Surrogate-model predictions

{"compound": "bcc Mo(100) covered by D03 LaMg3(111)", "method": "ML-r²SCAN+rVV10", "ideal work of separation (W_sep) [J m-2]": 2.97}
{"compound": "rhombohedral Y2C(0001) covered by monoclinic Ni3Sn4(20-1)", "method": "ML-r²SCAN+rVV10", "ideal work of separation (W_sep) [J m-2]": 2.67}
{"compound": "Fd-3m SrPd2(111) on Fm-3m AcH2(111)", "method": "ML-r²SCAN+rVV10", "ideal work of separation (W_sep) [J m-2]": 1.46}
{"compound": "interface between Ir(001) and Nb2O5(110) (B-type pentoxide structure)", "method": "ML-r²SCAN+rVV10", "remark": "this method failed a lab check: a work of adhesion's change between two substrates", "separation work [J m-2]": 1.39}
{"compound": "P63/mmc Mg(10-10) on P4/nmm WO3(001)", "method": "ML-r²SCAN+rVV10", "remark": "this method failed a lab check: work of separation", "ideal work of separation (W_sep) [J m-2]": 2.05}
{"compound": "fcc Al(110) covered by D03 Fe3Si(100)", "method": "ML-r²SCAN+rVV10", "ideal work of separation (W_sep) [J m-2]": 3.75}
{"compound": "layered antiperovskite Na4OI2(001) covered by hexagonal LiPd(0001)", "method": "ML-r²SCAN+rVV10", "remark": "this method failed a lab check: work of separation", "ideal work of separation (W_sep) [J m-2]": 0.47}
{"compound": "rhombohedral YOF(0001) covered by tetragonal MnIr(112)", "method": "ML-r²SCAN+rVV10", "remark": "this method failed a lab check: work of separation", "ideal work of separation (W_sep) [J m-2]": 0.63}
{"compound": "tetragonal Y2BiO2(103) covered by hexagonal Hf5Ge3(10-11)", "method": "ML-r²SCAN+rVV10", "ideal work of separation (W_sep) [J m-2]": 2.01}
{"compound": "cubic NaF(100) covered by rhombohedral CsICl2(01-12)", "method": "ML-r²SCAN+rVV10", "ideal work of separation (W_sep) [J m-2]": 0.16}
{"compound": "Pmmn TaNi3(001) on Pm-3m TmAu(111)", "method": "ML-r²SCAN+rVV10", "ideal work of separation (W_sep) [J m-2]": 3.42}
{"compound": "zinc-blende ZnTe(110) covered by cubic YP(100)", "method": "ML-r²SCAN+rVV10", "remark": "this method failed a lab check: work of separation", "ideal work of separation (W_sep) [J m-2]": 0.4}
{"compound": "hexagonal MgTe(11-20) covered by fcc Cu(110)", "method": "ML-r²SCAN+rVV10", "remark": "this method failed a lab check: work of separation", "ideal work of separation (W_sep) [J m-2]": 1.21}
{"compound": "hexagonal MoS2(0001) covered by hexagonal Zn(10-10)", "method": "ML-r²SCAN+rVV10", "remark": "this method failed a lab check: work of separation", "ideal work of separation (W_sep) [J m-2]": 0.4}
{"compound": "Fm-3m Rh2P(100) on Fd-3m LaRu2(100)", "method": "ML-r²SCAN+rVV10", "ideal work of separation (W_sep) [J m-2]": 3.96}
{"compound": "cubic RuSi(110) covered by monoclinic NbAs2(001)", "method": "ML-r²SCAN+rVV10", "remark": "this method failed a lab check: work of separation", "ideal work of separation (W_sep) [J m-2]": 3.07}
{"compound": "Pmmn RuB2(001) on P6/mmm YSi2(10-11)", "method": "ML-r²SCAN+rVV10", "ideal work of separation (W_sep) [J m-2]": 3.19}
{"compound": "rhombohedral KLaS2(0001) covered by body-centered tetragonal In(101)", "method": "ML-r²SCAN+rVV10", "remark": "this method failed a lab check: work of separation", "ideal work of separation (W_sep) [J m-2]": 0.25}
{"compound": "tetragonal BaSrTi2O6(110) [perovskite (100)] covered by hexagonal Zn(0001)", "method": "ML-r²SCAN+rVV10", "remark": "this method failed a lab check: work of separation", "ideal work of separation (W_sep) [J m-2]": 0.76}
{"compound": "cubic BeS(111)A covered by rhombohedral Pt3Te4(0001)", "method": "ML-r²SCAN+rVV10", "remark": "this method failed a lab check: work of separation", "ideal work of separation (W_sep) [J m-2]": 0.38}
{"compound": "Fm-3m GdSb(100) on P63cm GdInO3(10-10)", "method": "ML-r²SCAN+rVV10", "remark": "this method failed a lab check: work of separation", "ideal work of separation (W_sep) [J m-2]": 1.2}
{"compound": "CsCl-type NdZn(111) covered by hexagonal WN(0001)", "method": "ML-r²SCAN+rVV10", "ideal work of separation (W_sep) [J m-2]": 3.97}
{"compound": "fluorite ThO2(110) covered by monoclinic TaSe3(001)", "method": "ML-r²SCAN+rVV10", "remark": "this method failed a lab check: work of separation", "ideal work of separation (W_sep) [J m-2]": 0.63}
{"compound": "interface between Zn(0001) and Al-terminated Nb2AlC(0001) (211 MAX structure)", "method": "ML-r²SCAN+rVV10", "remark": "this method has passed no lab check, and failed one on pairs that react", "separation work [J m-2]": 1.81}